ML-r2SCAN with HSE06 band edges predicts that Mg on the Cu site (MgCu) in ordered CuInSe0.5S1.5 (space group No. 5) (Δμ at the growth limit of lowest defect ΔHf) (remark: further charges may be stable) has a midgap formation energy of 0.17 eV. ML-r2SCAN with HSE06 band edges gives a Ba-site vacancy (VBa) in ZnBa4O5 (space group No. 12) (Δμ at the growth limit of lowest defect ΔHf) (remark: further charges may be stable) a midgap formation energy of 0.13 eV. ML-r2SCAN+rVV10 with HSE06 band edges gives a Ga-on-Al antisite defect (GaAl) in ordered Ga0.5Al0.5Sb (space group No. 115) (Δμ at the growth limit of lowest defect ΔHf) (remark: further charges may be stable) a midgap formation energy of -0.02 eV. ML-r2SCAN with HSE06 band edges gives Tm on the Zn site (TmZn) in ordered Mg0.75Zn0.25S (space group No. 215) (Δμ at the growth limit of lowest defect ΔHf) (remark: further charges may be stable) a midgap formation energy of 0.51 eV. ML-r2SCAN with HSE06 band edges gives Si on N's site in Sr3LaWN5 (space group P21) (in the growth that favours it most) (remark: further charges may be stable) a midgap formation energy of 3.22 eV. ML-r2SCAN with HSE06 band edges gives F on the S site (FS) in HfAg3NaS4 (space group No. 215) (Δμ at the growth limit of lowest defect ΔHf) (remark: further charges may be stable) a midgap formation energy of 2.11 eV. ML-r2SCAN with HSE06 band edges predicts that Co on the Ni site (CoNi) in Hf2NiO5 (space group No. 63) (Δμ at the growth limit of lowest defect ΔHf) (remark: further charges may be stable) has a midgap formation energy of 0.50 eV. ML-r2SCAN+rVV10 with HSE06 band edges gives S on Se's site in TeSe (space group P1) (in the growth that favours it most) (remark: further charges may be stable) a midgap formation energy of 0.12 eV. ML-r2SCAN with HSE06 band edges predicts that Cl on the Te site (ClTe) in Sr2TeF2 (space group No. 139) (Δμ at the growth limit of lowest defect ΔHf) (remark: further charges may be stable) has a midgap formation energy of -0.43 eV. ML-r2SCAN+rVV10 with HSE06 band edges predicts that a Se-site vacancy (VSe) in W3S2Se4 (space group No. 187) (Δμ at the growth limit of lowest defect ΔHf) (remark: further charges may be stable) has a midgap formation energy of 2.26 eV. ML-r2SCAN with HSE06 band edges gives an Ag interstitial (Ag(i)) in chalcopyrite CuBS2 (Δμ at the growth limit of lowest defect ΔHf) (remark: further charges may be stable) a midgap formation energy of 3.83 eV. ML-r2SCAN with HSE06 band edges gives a Si-site vacancy (VSi) in ZnCu2SiTe2S2 (space group No. 5) (Δμ at the growth limit of lowest defect ΔHf) (remark: further charges may be stable) a midgap formation energy of 2.49 eV. ML-r2SCAN with HSE06 band edges gives Y on Bi's site in YBi3Te6 (space group P21/m) (in the growth that favours it most) (remark: further charges may be stable) a midgap formation energy of 0.09 eV. ML-r2SCAN with HSE06 band edges predicts that O vacancy in Cs4UO5 (space group I4/m) (in the growth that favours it most) (remark: further charges may be stable) has a midgap formation energy of 0.20 eV. ML-r2SCAN+rVV10 with HSE06 band edges predicts that F on the O site (FO) in antimony oxysulfide (Sb2OS2) (space group No. 2) (Δμ at the growth limit of lowest defect ΔHf) (remark: further charges may be stable) has a midgap formation energy of -0.04 eV. ML-r2SCAN+rVV10 with HSE06 band edges predicts that As on the Se site (AsSe) in ordered Mg0.25Hg0.25Zn0.5Se (space group No. 121) (Δμ at the growth limit of lowest defect ΔHf) (remark: further charges may be stable) has a midgap formation energy of 1.32 eV.